{"formula": "LiTe(WO₄)(OH)", "sg": "#14", "xc": "ML-HSE06", "optical index n": 1.92}
{"formula": "MgNiF₆", "sg": "#166", "xc": "ML-r2SCAN+U and HSE06", "optical index n": 1.646}